Task: estimate the ML-r²SCAN result for half-Heusler TaIrSn.
Answer: clamped-ion permittivity ε∞ computed with the r2SCAN functional 16.6

Task: estimate the ML-r²SCAN result for Mn(TeO4)2 [C2/c].
Answer: clamped-ion permittivity ε∞ computed with the r2SCAN functional 4.80

Task: estimate the ML-HSE result for Cs2Na2CeSe4 [C2/m].
Answer: high-frequency dielectric constant ε∞ 4.62

Task: estimate the ML-r2SCAN and HSE06 result for BaNbV2CoIrO12 [P1].
Answer: high-frequency dielectric constant ε∞ 4.84

Task: estimate the ML-r²SCAN result for BaCaInF7 [R-3].
Answer: high-frequency dielectric constant ε∞ 2.31

Q: What does ML-r²SCAN give for Hg2I3Cl [I4]?
A: The high-frequency dielectric constant ε∞ is 4.89.

Task: estimate the ML-r²SCAN result for Cs5SnAs3 [C2/m].
Answer: clamped-ion permittivity ε∞ computed with the r2SCAN functional 6.31

Task: estimate the ML-r2SCAN and r2SCAN+rVV10 result for RbFe2(OH)6Cl [P63/mcm].
Answer: high-frequency dielectric constant ε∞ 3.11

Task: estimate the ML-HSE result for GdZr6VO16 [P1].
Answer: high-frequency dielectric constant ε∞ 4.60

Task: estimate the ML-HSEsol result for Cd3Ga2S6 [Fdd2].
Answer: high-frequency dielectric constant ε∞ 5.08

Q: What does ML-HSE give for CaCrSiO4(OH) [P212121]?
A: The high-frequency dielectric constant ε∞ is 3.36.

Task: estimate the ML-r²SCAN result for AgAlTi2O6 [R-3m].
Answer: high-frequency dielectric constant ε∞ 4.95